Learned estimates of DFT results for real and hypothetical materials (not calculations)

| compound | space group | functional | remark | predicted slope of the minimum direct gap vs. ln(V/V0) [eV] |
|---|---|---|---|---|
| BeSbP | P2₁/c, no. 14 | ML-DFT (r2SCAN) | - | 1.46 |
| Na₂BaMg(PO₄)₂ | C2/c, no. 15 | ML-DFT (r2SCAN) | - | -7.18 |
| NaHoMnSe₃ | Cmcm, no. 63 | ML-r²SCAN+rVV10 | 4f levels left out | 1.55 |
| LaMnTaO₆ | P-4m2, no. 115 | ML-r²SCAN+U | - | -5.41 |
| YCoO3 | Pnma | ML-r²SCAN+U | - | -0.87 |
| ZnGa₂VO₆ | C2/c, no. 15 | ML-r²SCAN+U+rVV10 | - | 0.36 |
| CdSbS₂Br | Pmm2, no. 25 | ML-r²SCAN+rVV10 | - | 0.14 |
| selenium monosulfide | Fddd, no. 70 | ML-r²SCAN+rVV10 | - | 2.28 |
| LiSrYSe3 | C2/m | ML-r²SCAN+rVV10 | - | 2.62 |
| CuSe₂S₂O₆F₆ | P-1, no. 2 | ML-r²SCAN+rVV10 | - | 0.41 |
| Ca₅Tb₃Tm₂Te₅As₅ | R-3, no. 148 | ML-r²SCAN+rVV10 | 4f levels left out | 2.22 |
| GeV₂O₄F₂ | Pnma, no. 62 | ML-r²SCAN+U | - | 1.00 |